# A fitted model's guesses for real and hypothetical materials

| Formula | Space group | System | Method | Remark | E(0/-) - E_VBM [eV] |
|---|---|---|---|---|---|
| BaSnF6 | R-3 | interstitial F | ML-HSE | further charges may be stable | 2.79 |
| Ga(IO3)3 | P63 | Zn on Ga's site | ML-DD-RSH-CAM | further charges may be stable | 1.84 |
| Cs4Mg3Cl10 | Cmce | point defect Li_Mg | ML-r2SCAN with HSE06 band edges | further charges may be stable | 1.81 |
| BaAgCuSe2 | Pnma | point defect N_Se | ML-DD-RSH-CAM | further charges may be stable | 0.45 |
| H9Si3N | P-1 | point defect Mg_H | ML-r2SCAN with HSE06 band edges | further charges may be stable | 4.15 |
| As2O5 | P41212 | Rh on As's site | ML-HSE | further charges may be stable | 2.19 |
| CaZnO2 | Pna21 | Li on Ca's site | ML-r2SCAN with HSE06 band edges | further charges may be stable | 1.07 |
| KSc3O5 | P-6m2 | point defect Cl_O | ML-r2SCAN with HSE06 band edges | further charges may be stable | 4.67 |
| Zr2Pt2GaSb | I-42d | point defect Te_Sb | ML-r2SCAN with HSE06 band edges | further charges may be stable | 1.46 |
| Hf3TiO8 | P-43m | Nb on Hf's site | ML-r2SCAN with HSE06 band edges | further charges may be stable | 4.27 |
| Mg4Ti3O10 | I4/mmm | point defect Mg_Ti | ML-HSE | further charges may be stable | 0.52 |
| zinc germanium arsenide (ZnGeAs2) | I-42d | point defect Li_Zn | ML-DD-RSH-CAM | further charges may be stable | 0.00 |